A fitted model's guesses for real and hypothetical materials (not calculations).

Calculations on S-Ga-Ge-Sb glass (29 at.% Ga, 26 at.% Ge and 8 at.% Sb, balance S) with ML-r2SCAN+D3 (remark: a learned potential made the glass) yield a formation energy of -0.33 eV/atom.
Calculations on amorphous Al47Mg38Ta15 oxide with ML-r2SCAN (remark: a learned potential made the glass) yield a formation energy of -3.02 eV/atom.
With ML-r2SCAN, we obtain for Si-W-O glass (cation ratio Si:W = 75:25) (remark: a learned potential made the glass) a formation energy of -2.71 eV/atom.
Calculations on Te-Sb-Ga-As-Ge glass (19 at.% Sb, 16 at.% Ga, 15 at.% As and 15 at.% Ge, balance Te) with ML-r2SCAN+D3 (remark: a learned potential made the glass) yield a formation energy of -0.07 eV/atom.